Rough figures, taken from calculations and perturbed at random.

Turning to WS2 on MgPSe3 (remark: this method failed a lab check: barrier for holes), the approximate r2SCAN+rVV10 with HSE06 band edges barrier height for holes going from MgPSe3 to WS2 amounts to -1.10 eV.
For a vertical HfSSe/WSSe heterostructure of monolayers (remark: this method failed a lab check: barrier for holes), the barrier height for holes going from WSSe to HfSSe expected from approximate r2SCAN+rVV10 with HSE06 band edges is 1.3 eV.
For a vertical phosphorene/CdPSe3 heterostructure of monolayers (remark: this method failed a lab check: barrier for holes), the barrier height for holes going from CdPSe3 to phosphorene at the approximate r2SCAN+rVV10 with HSE06 band edges level of theory is -0.62 eV.
With the approximate r2SCAN+rVV10 with HSE06 band edges functional, the barrier height for holes going from BiTeCl to WSi2N4 for a vertical WSi2N4/BiTeCl heterostructure of monolayers (remark: unreliable, as it has next to no gap; this method failed a lab check: barrier for holes) works out to -1.69 eV.
For a vertical PtTeS/PtSeTe heterostructure of monolayers (remark: unreliable, as it has next to no gap; this method failed a lab check: barrier for holes), the barrier height for holes going from PtSeTe to PtTeS at the approximate r2SCAN+rVV10 with HSE06 band edges level of theory is about 1.1 eV.
Applied to a vertical CdPSe3/PtTeSe heterostructure of monolayers (remark: this method failed a lab check: barrier for holes), approximate r2SCAN+rVV10 with HSE06 band edges gives the barrier height for holes going from PtTeSe to CdPSe3 as about 0.6 eV.
Q: What is the approximate r2SCAN+rVV10 with HSE06 band edges barrier height for holes going from SnSe2 to BiTeBr for a vertical BiTeBr/SnSe2 heterostructure of monolayers (remark: this method failed a lab check: barrier for holes)? A: 0.1 eV.
Note on PtO2 on SnSe2 (remark: this method failed a lab check: barrier for holes): barrier height for holes going from SnSe2 to PtO2 with approximate r2SCAN+rVV10 with HSE06 band edges is about 1.49 eV.
